Estimates, from a fitted model

Table. ML-estimated effective electron mass [m_e].
Cu1.71Rb0.09S: 0.446
PdCl: 1.29
Cd₁.₄₅In₀.₉₉Cr₀.₁₁Ti₀.₄₅O₄ (Fd3̄m): 0.308
Ba5Bi3: 0.176
Zn₂Ge: 0.140
Pd₂In₆Zn₃S₁₄: 0.466
K₂CsB₃SbP₃: 0.91
GaSi6N9: 0.51
Tl₃SbO₃: 0.51
Zn3P: 0.239
ZnGaBiO₄: 0.62
SnRb₅As₃: 0.217
BiTeF: 0.227
Zn₀.₇₅Cd₂.₂₅P₂ (P4₂/nmc): 0.082
Zn₀.₁Cd₀.₉In₂S₄: 0.162
Mg₂C: 0.297
SnI: 0.228
Cs9RbSi3Te11: 1.22
Y₂Te₂.₄Se₀.₆: 0.396
Cs₃SbTe₃: 2.15
Tl₆Nd₃CsTe₂S₆: 0.56
Si₂LaBr₁₁: 5.1
Sr₂CaP₂ (P3̄m1): 0.56
Ta₃Cl₈: 5.4